Values estimated by a neural network for materials that may not exist

[ML-r2SCAN meta-GGA] Ta₂Sm₄Na₂K₂O₁₃ (C2/c, monoclinic): hole effective mass along c = 7.8 m₀
[ML-r2SCAN meta-GGA] AlLiOS (I2₁2₁2₁, orthorhombic): hole effective mass along c = 1.67 m₀
[ML-r2SCAN meta-GGA] K₂SrSe₂O₈ (R-3m, rhombohedral): hole effective mass along c = 7.4 m₀
[ML-r2SCAN meta-GGA] InBaIO₆ (P312, trigonal): hole effective mass along c = 8.2 m₀
[ML-r2SCAN+rVV10] NH₄K₅Mg₄Sn₅O₁₇ (I-4m2, tetragonal): hole effective mass along c = 12.2 m₀
[ML-r2SCAN meta-GGA] Hf₂O₃Te (Pcca, orthorhombic): hole effective mass along c = 3.7 m₀
[ML-r2SCAN meta-GGA] BaPr2Ti3O10 (Cmcm): hole effective mass along c = 4.1 m₀
[ML-r2SCAN meta-GGA] WRa₃O₅Br₂ (Cmcm, orthorhombic): hole effective mass along c = 2.80 m₀
[ML-r2SCAN meta-GGA] BeY₂RaO₅ (P2₁/c, monoclinic): hole effective mass along c = 2.31 m₀
[ML-r2SCAN meta-GGA] TcZnAlCsF₁₁ (P2₁, monoclinic): hole effective mass along c = 29.5 m₀
[ML-r2SCAN+rVV10] Al₂MnNa₂Se₆ (I4/mcm, tetragonal): hole effective mass along c = 1.24 m₀
[ML-r2SCAN meta-GGA] SnRb₂O₂ (I4/mmm, tetragonal): hole effective mass along c = 2.15 m₀